ML estimates for possibly hypothetical materials (not calculations).

Calculations on the GaP0.0625As0.9375/In0.3125Ga0.6875As0.6875P0.3125 heterojunction on GaAs(110) with ML-HSE06 with spin–orbit coupling (remark: this method failed a lab check) yield a VBO (first layer − the second layer) of 0.00 eV. Calculations on tetragonal BiRaAgTeO6 [P4_2/mmc, No. 131] with ML-DFT (PBEsol) yield an incompressibility of 122 GPa.